Estimates, from a fitted model

# ML-estimated Debye θ [K]; ML-estimated microhardness [GPa]; ML-estimated melting point [K]; ML-estimated bulk modulus B [GPa]
EuLaOSTe | 210, 3.24, 1700, 65
GdRh3C0.13B0.87 | 320, 7.0, 1800, 182
Li2CoSe2 [No. 72] | 240, 1.93, 1100, 35.8
FePb2 | 160, 1.39, 780, 64
PtIn5 | 190, 1.92, 700, 67
GdCu4Cd | 270, 4.84, 1200, 103
Lu0.04Er0.96ZnSi | 350, 4.58, 1700, 89
Eu0.3Sr0.7AuAs [P63/mmc] | 200, 2.64, 1400, 61
Cu2.95Ag0.05SbSe4 | 240, 1.83, 880, 62
C26H12Br4FeN2S12 [No. 15] | 210, 2.11, 580, 10.8